ML-r2SCAN with HSE06 band edges gives the V(As) defect in Zn₂GeSiAs₄ (I4̄, tetragonal) (remark: further charges may be stable) a transition level above valence band (0/-1) of 0.6 eV.

an ML model of the study of a defect (r2SCAN, against HSE06's band edges) predicts that the Cl(O) defect in Sr₃HfSn₁₂O₁₆ (P1, triclinic) (remark: further charges may be stable) has a defect's formation energy in mid-gap, under the growth that favours it of 1.4 eV.

ML-r2SCAN gives Th₂CuGa₃(010) surface (Cm, monoclinic) a surface energy of 1.4 J/m2.

ML-r2SCAN predicts that Sr₂MnO₃(010) surface (C2/c, monoclinic) has a surface energy of 0.8 J/m2.

ML-r2SCAN gives Zn₃MoN₄ (Pbca, orthorhombic) an estimated band gap of 2.3 eV.

ML-HSE06 predicts that amorphous 37.8La₂O₃·42.5SiO₂·19.7Y₂O₃ (remark: a learned potential made the glass) has an estimated gap with tail states of 5.3 eV.

ML-r2SCAN+rVV10 gives amorphous In₁₄Ge₇Sb₂₂Se₅₇ (remark: a learned potential made the glass) a density of 5.3 g/cm³.

ML-HSE06 gives MnScTaO (P4/nmm) an estimated band gap of 0.0 eV.

ML-PBEsol predicts that La₄AsPS₂ (P2₁2₁2₁, orthorhombic) has a phonon-limited resistivity at 300 K of 27 μΩ cm.

ML-r2SCAN+rVV10 predicts that a film of orthorhombic PtSi(101) on orthorhombic P(010) (remark: this method failed a lab check) has a work of separation of 1.0 J/m².

ML-r2SCAN+rVV10 with HSE06 band edges gives a cubic YB₁₂(100)/rhombohedral NaErS₂(101̄4) stack (remark: this method failed a lab check; 4f levels left out) an electron barrier of 0.9 eV.

ML-r2SCAN predicts that the interchange of one Ni atom and one Ge atom in Sc₂Ni₆Ge (C2/m, monoclinic) (charge: 0) has an energy to exchange two nearby atoms of 0.7 eV.